Estimates from a network trained on simulations for materials that may not exist.

According to ML-r2SCAN, CaAlGe (Pnma) has a formation energy of -0.50 eV/atom.

At the ML-r2SCAN+D4 level, MgZnIn2Sb4 (I-42d) shows a shear modulus of 13.4 GPa.

At the ML-r2SCAN with HSE06 band edges level, Ni2P on GaN(10-10) (remark: this method failed a lab check) shows an electron barrier of 0.93 eV.

According to ML-r2SCAN+rVV10, amorphous Ge41Si20Se39 (remark: a learned potential made the glass) has a formation energy of -0.08 eV/atom.